Estimates for ideal, clean interfaces

ML-r2SCAN+rVV10 gives the RuAl(110)–Ti-terminated Mn5Si3-structured Ti₅Si₃(0001) interface (remark: this method has passed no lab check, and failed one on pairs that react) a separation work of 3.68 J/m2.

ML-r2SCAN+rVV10 predicts that Immm Nb3B4(001) on Immm K2PtS2(011) (remark: this method failed a lab check: work of separation) has an ideal work of separation (W_sep) of 1.33 J/m2.

ML-r2SCAN+rVV10 gives R-3c TeO3(0001) on R-3 ZnTiO3(0001) an ideal work of separation (W_sep) of 2.27 J/m2.

ML-r2SCAN+rVV10 predicts that trigonal Ta₂C(0001)/cubic Mo₃Ga(111) has an ideal work of separation (W_sep) of 4.87 J/m2.

ML-r2SCAN+rVV10 gives the TiN(001)–orthorhombic perovskite-structured CaTiO₃(001) interface (remark: this method failed a lab check: a work of adhesion's change between two substrates) a separation work of 1.35 J/m2.

ML-r2SCAN+rVV10 gives Pm-3m NdB6(111) on P-3m1 Ba5Nb4O15(0001) (remark: this method failed a lab check: work of separation) an ideal work of separation (W_sep) of 1.04 J/m2.

ML-r2SCAN+rVV10 predicts that orthorhombic CoGe₂(110)/hexagonal WC(101̄0) has an ideal work of separation (W_sep) of 3.55 J/m2.

ML-r2SCAN+rVV10 predicts that Pnma SnS(100) on Cmc21 Cs2S3(110) has an ideal work of separation (W_sep) of 0.25 J/m2.

ML-r2SCAN+rVV10 gives P4/nmm BiOF(001) on Immm LiC(011) an ideal work of separation (W_sep) of 0.64 J/m2.

ML-r2SCAN+rVV10 gives hexagonal YGa₂(101̄1)/hexagonal YSi₂(112̄0) an ideal work of separation (W_sep) of 1.59 J/m2.

ML-r2SCAN+rVV10 gives I41md TaP(001) on I4/mcm Mo5Si3(100) an ideal work of separation (W_sep) of 4.96 J/m2.

ML-r2SCAN+rVV10 predicts that tetragonal NbPd₃(101)/rhombohedral Ga₂O₃(011̄2) (remark: this method failed a lab check: work of separation) has an ideal work of separation (W_sep) of 3.26 J/m2.

ML-r2SCAN+rVV10 predicts that tetragonal CrO₂(110)/rhombohedral RbSmS₂(101̄4) (remark: this method failed a lab check: work of separation) has an ideal work of separation (W_sep) of 0.97 J/m2.

ML-r2SCAN+rVV10 predicts that cubic ScAl₃(100)/tetragonal Ag₂ZnSnS₄(001) (remark: this method failed a lab check: work of separation) has an ideal work of separation (W_sep) of 1.44 J/m2.

ML-r2SCAN+rVV10 gives hexagonal Cd(101̄1)/cubic MgO(100) (remark: this method failed a lab check: work of separation) an ideal work of separation (W_sep) of 0.51 J/m2.

ML-r2SCAN+rVV10 gives the Pt₃Sn(111)–rutile-structured RuO₂(100) interface (remark: this method has passed no lab check, and failed one on pairs that react) a separation work of 1.46 J/m2.